ML estimates for real and hypothetical materials (not first-principles results)

Formula, Symmetry, Method, Bulk modulus [GPa]
Ba₄Ga₆NiGe₆BIr₂, "P2/m, no. 10", ML-r²SCAN, 70